Estimates for ideal, clean interfaces

cubic SnF3(100) on a β-BeO2H2(011) substrate / ML-estimated r2SCAN+rVV10 / ideal work of separation (W_sep) 0.53 J m⁻²
ferroelectric orthorhombic ZrO2(100) on a tetragonal CaMoO4(001) substrate / ML-estimated r2SCAN+rVV10 / ideal work of separation (W_sep) 2.22 J m⁻²
cubic ScB12(110) on a cubic MgPd(110) substrate / ML-estimated r2SCAN+rVV10 / ideal work of separation (W_sep) 2.96 J m⁻²
C15 ZrW2(100) on a tetragonal YSi2(001) substrate / ML-estimated r2SCAN+rVV10 / ideal work of separation (W_sep) 4.24 J m⁻²
P4/mbm YB4(001) on Fm-3m BaTe(100) / ML-estimated r2SCAN+rVV10 (remark: this method failed a lab check: work of separation) / ideal work of separation (W_sep) 1.95 J m⁻²
trirutile MgSb2O6(001) on a rhombohedral BaSnF6(10-10) substrate / ML-estimated r2SCAN+rVV10 / ideal work of separation (W_sep) 0.66 J m⁻²
Im-3m Cr(100) on Fm-3m SnTe(100) / ML-estimated r2SCAN+rVV10 (remark: this method failed a lab check: work of separation) / ideal work of separation (W_sep) 1.68 J m⁻²
P4mm BaTiO3(210) on Pm-3m BaSnO3(110) / ML-estimated r2SCAN+rVV10 / ideal work of separation (W_sep) 1.67 J m⁻²
Zr(0001) on RhSi(110) (FeSi structure) / ML-estimated r2SCAN+rVV10 (remark: this method has passed no lab check, and failed one on pairs that react) / separation work 3.96 J m⁻²
L12 ScRh3(100) on a tetragonal Cu2HgSiTe4(001) substrate / ML-estimated r2SCAN+rVV10 (remark: this method failed a lab check: work of separation) / ideal work of separation (W_sep) 2.32 J m⁻²
tetragonal Zr3Ge(100) on a Cu3Au-type PaIr3(100) substrate / ML-estimated r2SCAN+rVV10 / ideal work of separation (W_sep) 5.19 J m⁻²
Ta(110)–RuO2(101) (rutile type) interface / ML-estimated r2SCAN+rVV10 (remark: this method has passed no lab check, and failed one on pairs that react) / separation work 5.16 J m⁻²
cubic BaSe(100) on a rhombohedral NaScO2(10-14) substrate / ML-estimated r2SCAN+rVV10 / ideal work of separation (W_sep) 0.43 J m⁻²
P6/mmm LaGa2(10-12) on Cmcm YGe3(010) / ML-estimated r2SCAN+rVV10 / ideal work of separation (W_sep) 2.28 J m⁻²
cubic Nb3Sn(100) on a cubic GaP(110) substrate / ML-estimated r2SCAN+rVV10 (remark: this method failed a lab check: work of separation) / ideal work of separation (W_sep) 2.38 J m⁻²
bcc Li(111) on a hexagonal YCu5(0001) substrate / ML-estimated r2SCAN+rVV10 / ideal work of separation (W_sep) 2.3 J m⁻²
1T'-MoTe2(001) on a cubic Mg2Sn(111) substrate / ML-estimated r2SCAN+rVV10 (remark: this method failed a lab check: work of separation) / ideal work of separation (W_sep) 0.59 J m⁻²
pyrite-type CuS2(100) on a B2 TiRe(100) substrate / ML-estimated r2SCAN+rVV10 / ideal work of separation (W_sep) 4.08 J m⁻²
I4/mmm Bi2O2Te(103) on P3121 Te(10-10) / ML-estimated r2SCAN+rVV10 / ideal work of separation (W_sep) 0.36 J m⁻²
trigonal Ti6O(0001) on a hexagonal Na3P(0001) substrate / ML-estimated r2SCAN+rVV10 (remark: this method failed a lab check: work of separation) / ideal work of separation (W_sep) 1.15 J m⁻²
β-WP2(111) on a cubic MgSe(100) substrate / ML-estimated r2SCAN+rVV10 (remark: this method failed a lab check: work of separation) / ideal work of separation (W_sep) 0.63 J m⁻²
rock-salt PaAs(100) on a rhombohedral KLaTe2(10-11) substrate / ML-estimated r2SCAN+rVV10 (remark: this method failed a lab check: work of separation) / ideal work of separation (W_sep) 0.42 J m⁻²
hcp Os(0001) on a tetragonal BaTiO3(110) substrate / ML-estimated r2SCAN+rVV10 (remark: this method failed a lab check: work of separation) / ideal work of separation (W_sep) 1.35 J m⁻²
tetragonal Nb4N5(001) on a CsCl-type TbZn(100) substrate / ML-estimated r2SCAN+rVV10 / ideal work of separation (W_sep) 3.19 J m⁻²